Values estimated by a neural network (not first-principles results):

Calculations on As in the Cu matrix (T = 450 K) with ML-DFT-r2SCAN yield a segregation free energy at grain boundaries (ΔF_seg) of -0.63 eV. Calculations on cubic Mg₂Ta₂O₇ [No. 227] with ML-DFT-r2SCAN yield an isotope-pure κph at T = 300 K, averaged over directions (BTE, r2SCAN) of 2.07 W/m·K. With ML-DFT-r2SCAN, we obtain for the (011̄3) trigonal HfSc₃C₄ surface [No. 164] a γ_surf of 1.56 J/m^2. Calculations on V_O[0] in hexagonal Zn₄Fe₂O₇ [No. 194] (O-rich) with ML-DFT-r2SCAN yield a formation energy E_f of 3.62 eV. With ML-DFT-r2SCAN, we obtain for orthorhombic Na₄CaH₆ [No. 63] (temperature: 300) an isotope-pure κph at T = 300 K, averaged over directions (BTE, r2SCAN) of 3.13 W/m·K. With ML-DFT-r2SCAN, we obtain for the Co₃Hf–amorphous HfO₂ interface (remark: a learned potential made the glass) a rigid work of separation of 3.04 J/m^2. With ML-DFT-r2SCAN, we obtain for tetragonal Ba₂Pd₄Ga₃Si [No. 115] a plasma energy of 4.12 eV. With ML-r²SCAN+rVV10, we obtain for monoclinic KRa₂HfTlCl₁₀ [No. 4] (remark: without LO-TO splitting) an ω_max(Γ) of 307 cm⁻¹.